Calculated results with some random noise added

When a defect pair of a Zr atom occupying a Hf lattice site and Cu at an interstitial site in baddeleyite-type HfO2 is calculated with approximate DFT-HSE06, the binding energy Eb (energy released on pairing) for Zr_{Hf} (q = 0) + Cu_{i} (q = +1) -> (Zr_{Hf}–Cu_{i}) (q = +1) is -0.07 eV.
We ran approximate DFT-HSE06 on P on C's site next to interstitial O in 4H-SiC (P63mc) and found that its binding energy Eb (energy released on pairing) for P_{C} (q = +1) + O_{i} (q = -2) -> (P_{C}–O_{i}) (q = -1) is 0.88 eV.
When F on O's site next to a vacancy of Ti in rutile TiO2 (P42/mnm) is calculated with approximate DFT-HSE06 (remark: sensitive to the host's soft mode; F_O–v_Ti can rearrange into a lower defect), the binding energy Eb (energy released on pairing) for EF = Ev + Eg/2 is 0.67 eV.
We ran approximate DFT-HSE06 on a defect pair of an Al atom occupying a Mg lattice site and a Sc atom occupying a Mg lattice site in B1 MgO and found that its binding energy Eb (energy released on pairing) for Al_{Mg} (q = +1) + Sc_{Mg} (q = +1) -> (Al_{Mg}–Sc_{Mg}) (q = +2) is -0.28 eV.